Q: What does ML-r²SCAN give for Sc$_{8}$PtCu$_{2}$ [Immm, #71]?
A: The interband imaginary permittivity ε″ at 0.75 eV is 38.0.

Task: estimate the ML-r²SCAN result for Ba$_{2}$Cu(AsO$_{4}$)$_{2}$ [C2/m, #12] (at 300 K).
Answer: phononic thermal diffusivity 1.25 mm²/s